Estimates, from a fitted model

For each compound: ML-estimated bandgap [eV]; ML-estimated Debye temperature Θ_D [kelvin]; ML-estimated formation enthalpy [eV per atom]; ML-estimated thermal conductivity [W/m·K]
PrSiBO₅: 6.9 568 -3.34 3.44
K2Sn(PS3)2: 2.6 199 -0.78 0.94
EuZn₂As₁.₅N₀.₅: 1.0 288 -0.76 2.94
Ge₂CN₄: 3.9 404 -0.03 8.7
Er₀.₉₇Nd₀.₀₃CrTeO₆: 2.8 479 -2.39 4.29
Ge2SbPSe5: 1.3 198 -0.26 0.82
Ba₀.₈Ca₀.₂F₂: 10.3 308 -4.19 2.58
Pb₂V₄(TeO₆)₃: 2.5 301 -1.80 1.20